BaSrBO₃F [P6̄, #174]
functional: ML-GW (G0W0 from r2SCAN)
estimated band gap: 6.80 eV

YTb₂Ca₃Na₃Se₉ [R3, #146]
functional: ML-G0W0 with spin-orbit coupling
remark: 4f levels left out
estimated band gap: 3.51 eV

melt-quenched amorphous S₇₈Te₂₂
functional: ML-hybrid DFT (HSE06)
remark: a learned potential made the glass
estimated gap without tail states: 2.14 eV

HgTiSb [P4/nmm, #129]
functional: ML-DFT (r2SCAN)
phonon-limited resistivity at 300 K: 52 μΩ cm